Estimates, from a fitted model

# ML-estimated band gap [eV]; ML-estimated melting point T_m [kelvin]
Zn₀.₅Co₀.₅PS₃: 2.00 1000
CaNa₀.₆Pb₀.₄O₃: 2.85 1319
CrCdMn₄GaTe₈ (F4̄3m, no. 216): 0.81 1154
CoCl₂O₆: 4.61 488
Sr3N2: 0.99 1527
Bi₂Si₁₈H₄₂I₉N₃ (Pnma, no. 62): 2.51 432
Ca₀.₂Sr₀.₈O: 5.56 2537
SrTeCl₆: 3.16 661
Gd2Tl6ZnAs4S5: 1.00 1053
TlCl₀.₉₂F₀.₀₈: 3.36 625
CsIBr₂: 2.47 566
CaTi2InAg2O9: 2.18 1476
Ag₂Mg₂Na₃K₆Sb₅: 1.13 943
CsTbSiSe4: 2.68 1329
ZnBiPO: 0.75 1003
ZrFe3CuN5: 0.73 1609
Y4BSbS9: 2.10 1429
Cr₂MgSe₄: 1.41 1541
CdC2N2S2: 4.04 556
KTi2Bi0.92Sb0.08O6: 3.32 1434
GeSbS3: 1.91 817
HgK₂S₂: 2.85 920
K2Al3SF15: 7.21 737
SrLiBr₃: 6.51 812